Within ML-r²SCAN and r²SCAN+rVV10, CsPb₂₆HSe₂₆ (Fm3̄m, No. 225) is found to have an electronic permittivity of 15.6.
monolayer HfSe2 on TiSe2 was studied in ML-r²SCAN+rVV10 with HSE06 band edges (remark: this method failed a lab check), where its electron barrier equals 0.66 eV.